Li6In2Rh [P2221]; ML-r²SCAN; spectral width of the hyperbolic regime 0.000 eV